Machine-learning estimates, not calculations

[estimated r2SCAN+rVV10] cubic ScAuSn (110)/cubic KH (110): work of separation = 0.87 J/m²